# Surrogate-model predictions for materials that may not exist (not calculations)

Cs2NiTe2 in Immm, No. 71 by ML-r²SCAN+rVV10 -> predicted minimum vertical band gap in the presence of SOC 1.25 eV
Ca2CoHPd2F15 in P21/c, No. 14 by ML-r²SCAN+rVV10 -> predicted minimum vertical band gap in the presence of SOC 1.08 eV
Ta2O5 in Cm, No. 8 by ML-r2SCAN -> predicted minimum vertical band gap in the presence of SOC 3.70 eV
GaSbO4 in Pnc2, No. 30 by ML-HSE06 -> predicted minimum vertical band gap in the presence of SOC 3.35 eV
Ge2H2BeIN3O in Pbcn, No. 60 by ML-r²SCAN+rVV10 -> predicted minimum vertical band gap in the presence of SOC 2.69 eV
K12Li6Mo3P8N4 in P21/c, No. 14 by ML-r²SCAN+rVV10 -> predicted minimum vertical band gap in the presence of SOC 1.34 eV
Ca9Zr2Mo3O22 in P-1, No. 2 by ML-HSE06 -> predicted minimum vertical band gap in the presence of SOC 3.67 eV
C16H13N3S in P-1 by ML-HSE06 -> predicted minimum vertical band gap in the presence of SOC 3.28 eV
KZr4TlBr7Cl7 in P21, No. 4 by ML-r²SCAN+rVV10 -> predicted minimum vertical band gap in the presence of SOC 1.15 eV
NaSbSe2 in C2/c, No. 15 by ML-HSE06 -> predicted minimum vertical band gap in the presence of SOC 1.00 eV
CdPb4S2Cl5 in P21, No. 4 by ML-HSE06 -> predicted minimum vertical band gap in the presence of SOC 1.96 eV
NaSn3SbS5 in R3m, No. 160 by ML-HSE06 -> predicted minimum vertical band gap in the presence of SOC 0.80 eV
Sr2SnTe4 in Ama2, No. 40 by ML-GW (G₀W₀@r²SCAN) -> predicted minimum vertical band gap in the presence of SOC 1.95 eV
K4Hf4BeZnSe12 in Cm, No. 8 by ML-r²SCAN+rVV10 -> predicted minimum vertical band gap in the presence of SOC 1.38 eV
LiCuSnTe2 in Pnma by ML-HSE06 -> predicted minimum vertical band gap in the presence of SOC 1.20 eV
Tl4AtCl3 in Cmmm, No. 65 by ML-r²SCAN+rVV10 -> predicted minimum vertical band gap in the presence of SOC 1.54 eV
PbBiKCl6 in P-31c, No. 163 by ML-r²SCAN+rVV10 -> predicted minimum vertical band gap in the presence of SOC 3.03 eV
RbTlCrO4 in Cmcm, No. 63 by ML-HSE06 -> predicted minimum vertical band gap in the presence of SOC 3.22 eV
Al3GaP4 in P-43m, No. 215 by ML-GW (G₀W₀@r²SCAN) -> predicted minimum vertical band gap in the presence of SOC 2.66 eV
YAgSnSe3 in Cmcm by ML-HSE06 -> predicted minimum vertical band gap in the presence of SOC 1.97 eV
Cs2TcO3F3 in P21, No. 4 by ML-HSE06 -> predicted minimum vertical band gap in the presence of SOC 4.30 eV
BeNpO4 in P21/c, No. 14 by ML-r2SCAN -> predicted minimum vertical band gap in the presence of SOC 1.37 eV
YSbO4 in I41/amd, No. 141 by ML-GW (G₀W₀@r²SCAN) -> predicted minimum vertical band gap in the presence of SOC 5.32 eV
Ag2InGaSe4 in I-4 by ML-GW (G₀W₀@r²SCAN) -> predicted minimum vertical band gap in the presence of SOC 1.15 eV